ML-r2SCAN+rVV10 predicts that Ru(10-10) deposited on CuInSe2(110) (remark: this method failed a lab check) has an interfacial work of separation of 2.43 J/m².
ML-r2SCAN+rVV10 gives P4/nmm NdSF(001) on Pm-3n W(110), fit 4 (remark: this method failed a lab check) an interfacial work of separation of 2.12 J/m².
ML-r2SCAN+rVV10 predicts that GaS(0001) deposited on GeSe(100) (remark: this method failed a lab check) has an interfacial work of separation of 0.28 J/m².
ML-r2SCAN+rVV10 predicts that Fe3Si(110) deposited on MgS(100) (remark: this method failed a lab check) has an interfacial work of separation of 1.00 J/m².
ML-r2SCAN+rVV10 predicts that t-ZrO2(100) deposited on InGa3N4(010) [wurtzite (11-20)] (remark: this method failed a lab check) has an interfacial work of separation of 1.63 J/m².
ML-r2SCAN+rVV10 predicts that LaMg2(111) deposited on CsF(100) (remark: this method failed a lab check) has an interfacial work of separation of 0.55 J/m².
ML-r2SCAN+rVV10 predicts that ScAl3(111) deposited on BaSrTi2O6(100) [perovskite (110)] (remark: this method failed a lab check) has an interfacial work of separation of 1.58 J/m².
ML-r2SCAN+rVV10 predicts that P42/nmc Zn3P2(100) on Fm-3m YB12(111) (remark: this method failed a lab check) has an interfacial work of separation of 2.34 J/m².
ML-r2SCAN+rVV10 predicts that RuSi(110) deposited on CdTe(100) (remark: this method failed a lab check) has an interfacial work of separation of 1.49 J/m².
ML-r2SCAN+rVV10 gives Pm-3m YPt3(100) on P63mc ZnO(10-10), fit 2 (remark: this method failed a lab check) an interfacial work of separation of 2.31 J/m².
ML-r2SCAN+rVV10 gives Cu3NbSe4(110) deposited on YOF(0001) (remark: this method failed a lab check) an interfacial work of separation of 0.46 J/m².
ML-r2SCAN+rVV10 predicts that P63/mmc Co(0001) on I4/mmm Ca4P2O(001) (remark: this method failed a lab check) has an interfacial work of separation of 1.48 J/m².